Q: What does ML-r2SCAN+rVV10 give for non-crystalline In0.44W0.32Zr0.24O2.1 (remark: a learned potential made the glass)?
A: The modulus of elasticity is 81 GPa.

Q: What does ML-r2SCAN+rVV10 with HSE06 band edges give for the tetragonal XeIF7(112)/cubic strontium telluride (100) heterojunction?
A: The valence band offset of XeIF7 with respect to SrTe is -3.27 eV.

Q: What does ML-DFT-r2SCAN give for the (0001) surface of Co2GaGe2 (space group P-3m1, trigonal)?
A: The H adsorption energy (r2SCAN) is -0.11 eV.

Task: estimate the ML-HSE06 + spin-orbit coupling result for the Si1−xGex (x = 0.53125)/Si1−xGex (x = 0.03125) heterojunction, (001) orientation, at the in-plane lattice constant of Ge (remark: this method failed a lab check).
Answer: conduction band offset of Si0.96875Ge0.03125 with respect to Si0.46875Ge0.53125 -0.44 eV